AuRhPt4Fe5Y2 (P4/mmm) by ML-DFT (r2SCAN) → formation energy -0.52 eV/atom
In3Pt4Rh (R-3m) by ML-DFT (r2SCAN) → formation energy -0.41 eV/atom
TiSr4O6 (R-3c) by ML-hybrid DFT (HSE06) → predicted bandgap 4.65 eV
EuMg3(BF4)8 (P-1) by ML-r²SCAN+rVV10 → effective mass of electrons 0.89 mₑ